Estimated by a model fitted to DFT

cubic Au (111)/cubic LaSe (100) interface / ML-predicted r²SCAN+rVV10 / W_sep 1.97 J m⁻²
cubic Cs (100)/rhombohedral Ti2O3 (0001) interface / ML-predicted r²SCAN+rVV10 / W_sep 0.92 J m⁻²